formula; symmetry; case; method; remark; result
(114)-oriented Hf2Si surface; No. 139; -; ML-RPBE; -; RPBE adsorption energy of S -3.17 eV
P4/nmm LiOH(001) on I4/mcm SrS2(001); -; -; ML-r2SCAN+rVV10 with HSE06 band edges; -; valence-band offset (LiOH minus SrS2) -0.33 eV
Sr2Tc3Ga; No. 194; -; ML-r2SCAN, quasi-harmonic to first order; -; αV/3 at 300 K (r2SCAN) 11.6 ppm/K
(01-12)-oriented Ba3Sc4O9 surface; No. 166; from the bulk band edges; ML-DFT-HSE06; -; valence band maximum below the vacuum level 4.98 eV
Cd8Te2SeSO4; Cmc21; -; ML-DFT-HSE06; -; predicted bandgap 0.98 eV
amorphous Y68Al32 oxide; -; -; ML-DFT-r2SCAN; a learned potential made the glass; energy of formation (E_form) -3.47 eV per atom
rhombohedral RbHoO2 (0001) covered by trigonal magnesium bromide (0001); -; -; ML-r2SCAN+rVV10 with HSE06 band edges; 4f levels left out; valence-band offset (MgBr2 minus RbHoO2) -5.01 eV
Pd3Zn7; No. 12; -; ML-DFT-r2SCAN; -; average linear thermal expansion coefficient at 300 K 17.0 ppm/K
Li6Mn2ZnGe3Te12; No. 43; -; ML-r2SCAN+rVV10 and PBEsol+U; -; low-frequency dielectric constant 11.0
K2Zn2ZrS5; No. 63; -; ML-DFT-r2SCAN; -; high-frequency dielectric constant ε∞ (r2SCAN) 5.33
a-Ta–Al–O (18.3 at.% Ta, 14.4 at.% Al and 67.3 at.% O); -; -; ML-r2SCAN with HSE06's shift; "a learned potential made the glass; this method failed a lab check"; predicted Tauc band gap 4.87 eV
film of iron (110) on BaO-terminated barium titanate (001); -; -; ML-r2SCAN+rVV10 with HSE06 band edges; -; Schottky barrier Φn 0.25 eV